Values estimated by a neural network for real and hypothetical materials.

We ran ML-r2SCAN+rVV10 on C14H18N4O4S2 (No. 2) and found that its C66 is 7.2 GPa.